Machine-learning estimates, not calculations

We ran ML-predicted r2SCAN+rVV10 on CaSc₂O₄(001) covered by BaHCl(001) and found that its ideal work of separation is 0.59 J/m².
We ran ML-predicted r2SCAN+rVV10 on Pt₂Ge(112̄1) covered by Ti(0001) and found that its ideal work of separation is 4.96 J/m².
We ran ML-predicted r2SCAN+rVV10 on K₂SO₄(100) covered by Pt₂Si(112) (remark: this method failed a lab check: work of separation) and found that its ideal work of separation is 0.34 J/m².
We ran ML-predicted r2SCAN+rVV10 on ScS(100) covered by PrMg(100) and found that its ideal work of separation is 1.16 J/m².
We ran ML-predicted r2SCAN+rVV10 on TiCoSb(110) covered by TbHg(110) (remark: this method failed a lab check: work of separation) and found that its ideal work of separation is 2.44 J/m².
When P(010) covered by HfIr₃(110) is calculated with ML-predicted r2SCAN+rVV10 (remark: this method failed a lab check: work of separation), the ideal work of separation is 4.01 J/m².
We ran ML-predicted r2SCAN+rVV10 on Pt₂Ge₃(201) covered by TaSe₃(102̄) and found that its ideal work of separation is 0.96 J/m².
When Ibam Ti6Ge5(010) on Pnma Sr2Si(001) is calculated with ML-predicted r2SCAN+rVV10 (remark: this method failed a lab check: work of separation), the ideal work of separation is 1.67 J/m².
When VTc(111) covered by HoHg(100) is calculated with ML-predicted r2SCAN+rVV10, the ideal work of separation is 3.79 J/m².
When Ba₂SnO₄(001) covered by In₄Se₃(010) is calculated with ML-predicted r2SCAN+rVV10, the ideal work of separation is 0.4 J/m².
When AlP(100) covered by CoGa₃(001) is calculated with ML-predicted r2SCAN+rVV10 (remark: this method failed a lab check: work of separation), the ideal work of separation is 1.86 J/m².
When CsF(100) covered by FeAs₂(101) is calculated with ML-predicted r2SCAN+rVV10, the ideal work of separation is 0.34 J/m².